Compound	Symmetry	System	Functional	Remark	Result
Cu2Au5Zn2	C2/m, monoclinic	-	ML-r2SCAN	-	formation energy from the elements -0.11 eV/atom
Sr2Bi2CuZr3O12(111) surface	C2, monoclinic	-	ML-r2SCAN	-	surface energy γ 0.93 J m⁻²
HfO2–crystalline Si3Hf interface	-	-	ML-r2SCAN	a learned potential made the glass; this method failed a lab check	gate electrode EWF 3.81 eV
yttrium fluoride	P63/m, hexagonal	H interstitial (H_i)	ML-HSE06	further charges may be stable	(0/−) defect level above the top of the valence band 7.22 eV
trigonal Ta2C (10-10) on tetragonal ZnSnAs2 (100)	-	-	ML-r2SCAN+rVV10 with HSE06 band edges	this method failed a lab check	n-type Schottky barrier height 0.30 eV
Al2O3–crystalline V3Ag interface, interfacial oxygen 4.5 nm⁻²	-	-	ML-r2SCAN	a learned potential made the glass; this method failed a lab check	gate electrode EWF 3.93 eV
LaAl4Si3	P-3, trigonal	-	ML-r2SCAN	-	formation energy from the elements -0.20 eV/atom
CsBaBiSe3	P21/c	(101) surface	ML-r2SCAN+rVV10	-	surface energy γ 0.34 J m⁻²
Cu2InLuS4	I-42m, tetragonal	300 K	ML-r2SCAN	-	k_L (no isotope scattering) 3.5 W/mK
rhombohedral Bi2Se3 (0001) on top of trigonal Ti6O (10-10)	-	-	ML-r2SCAN+rVV10	this method failed a lab check	work of interfacial separation 2.91 J m⁻²
Mg2Zn17(112) surface	P4/nbm, tetragonal	-	ML-r2SCAN+rVV10	-	surface energy γ 1.03 J m⁻²
cubic Tl2PtCl6 (100)/tetragonal BaTiO3 (100)	-	-	ML-r2SCAN+rVV10 with HSE06 band edges	-	band offset VBM(Tl2PtCl6) − VBM(BaTiO3) 0.02 eV
P63/mmc Tl(0001) on Fm-3m MnS(100)	-	-	ML-r2SCAN+rVV10 with HSE06 band edges	this method failed a lab check	n-type Schottky barrier height 1.35 eV
ErFe2B2C	I4/mmm	-	ML-r2SCAN	-	elastic shear modulus 85 GPa
Zn2YGaTe5	Cmc21, orthorhombic	300 K	ML-r2SCAN+rVV10	-	k_L (no isotope scattering) 2.84 W/mK
SrYAl2Pd4	P21/m, monoclinic	-	ML-r2SCAN	-	Drude plasma energy ħΩ_p 4.19 eV
iron	Fm-3m, cubic	isolated Ge solute atom	ML-r2SCAN	-	heat of solution with respect to the pure elemental solute -0.33 eV
cubic CoAl (110) on cubic SrO (100)	-	-	ML-r2SCAN+rVV10 with HSE06 band edges	this method failed a lab check	n-type Schottky barrier height 2.42 eV
SiO2–AuCo interface	-	-	ML-r2SCAN	a learned potential made the glass	work of separation W_sep without relaxation 0.07 J m⁻²
cesium tetraiodogallate(2-1-14) surface	P3112, trigonal	-	ML-r2SCAN	-	ionisation energy 6.42 eV
BaHg2O3	P-3, trigonal	-	ML-r2SCAN	-	estimated VBM–CBM gap 1.95 eV
RhCdSb(210) surface	F-43m, cubic	-	ML-r2SCAN	-	work function Φ 4.35 eV
Rb2BeCd4SnS12	I4mm, tetragonal	-	ML-r2SCAN	-	electron effective mass m* 0.62 m₀
Sc5Ru4Al	P4/mmm, tetragonal	-	ML-r2SCAN	-	Drude plasma energy ħΩ_p 5.48 eV
aluminum niobate	C2/m, monoclinic	-	ML-HSE06	-	high-frequency dielectric constant 3.71
KAgZrSeS2	P21/m	carriers: holes	ML-HSE06 with spin-orbit coupling where it matters, averaged at 300 K, over all directions	-	HSE06 mean hole effective mass m_h* 0.65 m₀
Ba2La2MgSn3O12	P1, triclinic	-	ML-r2SCAN	-	r2SCAN-BTE orientationally averaged lattice thermal conductivity at 300 K in the isotopically pure limit 3.4 W/mK
ZnSe0.375Te0.625/Si0.15625Ge0.84375 on Ge(001)	-	-	ML-HSE06 + spin-orbit coupling	this method failed a lab check	band offset VBM(ZnSe0.375Te0.625) − VBM(Si0.15625Ge0.84375) -0.55 eV
Na2NiTiO4	P2/m, monoclinic	-	ML-r2SCAN	-	ε_∞ (r2SCAN) 4.43
RuZn3/GaN (000-1) Schottky contact	-	-	ML-r2SCAN with HSE06 band edges	this method failed a lab check	n-type Schottky barrier height 1.70 eV
PdSn on AlN(0001)	-	-	ML-r2SCAN	-	energy per unit interface area 2.18 J m⁻²
Ca2Co6Sn3B4S20	P213	-	ML-HSE06	-	estimated VBM–CBM gap 2.21 eV